Properties predicted by machine learning for materials that may not exist.

- orthorhombic Ni3 Os3 Ta2 V1 (Pnma): ML-DFT-r2SCAN cohesion energy 6.9 eV atom⁻¹